Within ML-DFT-r2SCAN, amorphous Ge25Sb13Te46Se16 (remark: a learned potential made the glass) is found to have a total dielectric constant (electronic + ionic) of 27.3.
Within ML-DFT-r2SCAN, amorphous Ga48Sb36As16 (remark: a learned potential made the glass) is found to have a total dielectric constant (electronic + ionic) of 24.3.
Within ML-DFT-r2SCAN, amorphous Si0.67Al0.33O1.67N0.11 (remark: a learned potential made the glass) is found to have a total dielectric constant (electronic + ionic) of 5.11.
amorphous Al0.95Y0.05O1.25N0.17 was studied in ML-DFT-r2SCAN (remark: a learned potential made the glass), where its total dielectric constant (electronic + ionic) equals 9.3.
amorphous Se57Si16S14Zr13 was studied in ML-DFT-r2SCAN (remark: a learned potential made the glass), where its total dielectric constant (electronic + ionic) equals 8.8.
Within ML-DFT-r2SCAN, amorphous Hf0.69B0.31O0.9N0.63 (remark: a learned potential made the glass) is found to have a total dielectric constant (electronic + ionic) of 18.3.
Within ML-DFT-r2SCAN, amorphous Nb58N38W4 (ρ = 1.925 g/cm³) (remark: a learned potential made the glass) is found to have a total dielectric constant (electronic + ionic) of 17.5.
amorphous Sr0.78B0.22O0.81N0.2 was studied in ML-DFT-r2SCAN (remark: a learned potential made the glass), where its total dielectric constant (electronic + ionic) equals 13.2.
Within ML-DFT-r2SCAN, amorphous Hf66Al23Ni11 oxide (remark: a learned potential made the glass) is found to have a total dielectric constant (electronic + ionic) of 16.7.
Within ML-DFT-r2SCAN, amorphous Zr71Si25La4 oxynitride with 21% N (remark: a learned potential made the glass) is found to have a total dielectric constant (electronic + ionic) of 20.2.
Within ML-DFT-r2SCAN, amorphous Si66Mg20Ba14 oxynitride with 23% N (remark: a learned potential made the glass) is found to have a total dielectric constant (electronic + ionic) of 8.1.
amorphous B2O3-Nb2O5-ZnO (molar ratio 53:17.9:29.1) was studied in ML-DFT-r2SCAN (remark: a learned potential made the glass), where its total dielectric constant (electronic + ionic) equals 8.4.
Within ML-DFT-r2SCAN, amorphous Nb2O5-GeO2-TiO2 (molar ratio 52.7:26:21.4) (remark: a learned potential made the glass) is found to have a total dielectric constant (electronic + ionic) of 19.8.
glassy Si-Nb-O-N (cation ratio Si:Nb = 69:31, N/(N+O) = 0.13) was studied in ML-DFT-r2SCAN (remark: a learned potential made the glass), where its total dielectric constant (electronic + ionic) equals 7.49.
amorphous Zn32As31Ga19In18 oxide was studied in ML-DFT-r2SCAN (remark: a learned potential made the glass), where its total dielectric constant (electronic + ionic) equals 11.8.
Within ML-DFT-r2SCAN, amorphous La2O3-doped Al2O3 (6 mol% La2O3) (remark: a learned potential made the glass) is found to have a total dielectric constant (electronic + ionic) of 9.6.